Estimates for ideal, clean interfaces

1. Pm-3m AuZn(100) on P42/mnm RuO2(101): ML-predicted r2SCAN+rVV10 work of interfacial separation 2.18 J m⁻²
2. orthorhombic PdP2O6(210) grown on tetragonal PbTiO3(100): ML-predicted r2SCAN+rVV10 work of interfacial separation 0.96 J m⁻²
3. hexagonal Tc(10-10) grown on cubic ThO2(110): ML-predicted r2SCAN+rVV10 (remark: this method failed a lab check: work of separation) work of interfacial separation 1.33 J m⁻²
4. hexagonal PtSb(10-10) grown on cubic Pd(100): ML-predicted r2SCAN+rVV10 work of interfacial separation 2.79 J m⁻²
5. hexagonal Zr(10-11) grown on trigonal La2O2Se(01-11): ML-predicted r2SCAN+rVV10 (remark: this method failed a lab check: work of separation) work of interfacial separation 1.66 J m⁻²
6. tetragonal CuInS2(101) grown on cubic KZnF3(110): ML-predicted r2SCAN+rVV10 work of interfacial separation 0.86 J m⁻²
7. P63/mmc C(0001) on Cmcm ZrSi2(010): ML-predicted r2SCAN+rVV10 work of interfacial separation 1.04 J m⁻²
8. cubic SrPd2(100) grown on cubic Nb3Sn(110): ML-predicted r2SCAN+rVV10 work of interfacial separation 3.35 J m⁻²
9. TiSi2(111) (Fddd) grown on tetragonal FePd(001): ML-predicted r2SCAN+rVV10 work of interfacial separation 4.35 J m⁻²
10. tetragonal Cu2ZnSnS4(100) grown on hexagonal GaN(10-10): ML-predicted r2SCAN+rVV10 work of interfacial separation 0.92 J m⁻²
11. orthorhombic CuTe(001) grown on hexagonal CaAgAs(10-10): ML-predicted r2SCAN+rVV10 (remark: this method failed a lab check: work of separation) work of interfacial separation 0.72 J m⁻²
12. K(110) on SrO-ended SrTiO3(001) (cubic perovskite structure): ML-predicted r2SCAN+rVV10 (remark: this method failed a lab check: a work of adhesion's change between two substrates) work of separation (WoS) 0.25 J m⁻²
13. orthorhombic CaNb2O4(100) grown on cubic ZnSe(110): ML-predicted r2SCAN+rVV10 work of interfacial separation 0.84 J m⁻²
14. Ni(111) on a TiC(110) substrate: ML-predicted r2SCAN+rVV10 (remark: this method has passed no lab check, and failed one on pairs that react) work of separation (WoS) 4.84 J m⁻²
15. orthorhombic Pb3O4(110) grown on cubic Ge(111): ML-predicted r2SCAN+rVV10 work of interfacial separation 1.06 J m⁻²
16. Pmn21 AgCd2GaS4(100) on Cmce KO(010): ML-predicted r2SCAN+rVV10 work of interfacial separation 0.73 J m⁻²
17. Pm-3m ErMg(111) on Fm-3m NaCl(100): ML-predicted r2SCAN+rVV10 (remark: this method failed a lab check: work of separation) work of interfacial separation 0.46 J m⁻²
18. hexagonal GaN(10-10) grown on orthorhombic Li3PO4(100): ML-predicted r2SCAN+rVV10 work of interfacial separation 0.83 J m⁻²
19. I4/mmm ZrAl3(001) on P21/m ZrSe3(001): ML-predicted r2SCAN+rVV10 (remark: this method failed a lab check: work of separation) work of interfacial separation 1.17 J m⁻²
20. tetragonal Pt3Ge(112) grown on hexagonal RhTe(10-10): ML-predicted r2SCAN+rVV10 work of interfacial separation 2.14 J m⁻²
21. orthorhombic YF3(101) grown on rhombohedral RbLuO2(10-14): ML-predicted r2SCAN+rVV10 work of interfacial separation 0.81 J m⁻²
22. hexagonal PdTe(0001) grown on tetragonal FePt(001): ML-predicted r2SCAN+rVV10 work of interfacial separation 2.88 J m⁻²
23. cubic ZrRu(100) grown on tetragonal BPO4(100): ML-predicted r2SCAN+rVV10 (remark: this method failed a lab check: work of separation) work of interfacial separation 1.6 J m⁻²
24. cubic ScAl3(111) grown on cubic TlBr(110): ML-predicted r2SCAN+rVV10 (remark: this method failed a lab check: work of separation) work of interfacial separation 0.65 J m⁻²
25. Pt(001) on a WC-ended W2C(110) substrate: ML-predicted r2SCAN+rVV10 (remark: this method has passed no lab check, and failed one on pairs that react) work of separation (WoS) 4.78 J m⁻²
26. cubic TbZn(100) grown on cubic Pt(111): ML-predicted r2SCAN+rVV10 work of interfacial separation 4.98 J m⁻²
27. tetragonal BaNb4O6(100) grown on hexagonal Hf(0001): ML-predicted r2SCAN+rVV10 work of interfacial separation 3.58 J m⁻²
28. Fm-3m LaTe(100) on P213 OsSi(100): ML-predicted r2SCAN+rVV10 (remark: this method failed a lab check: work of separation) work of interfacial separation 2.96 J m⁻²
29. P4/mmm MnPt(101) on Fm-3m CaS(100): ML-predicted r2SCAN+rVV10 (remark: this method failed a lab check: work of separation) work of interfacial separation 0.92 J m⁻²
30. cubic TbZn(110) grown on cubic KI(100): ML-predicted r2SCAN+rVV10 (remark: this method failed a lab check: work of separation) work of interfacial separation 0.5 J m⁻²
31. orthorhombic LaRh(001) grown on hexagonal LaCu2(0001): ML-predicted r2SCAN+rVV10 work of interfacial separation 2.54 J m⁻²
32. trigonal Er2O2Se(01-11) grown on cubic MnS(100): ML-predicted r2SCAN+rVV10 work of interfacial separation 1.01 J m⁻²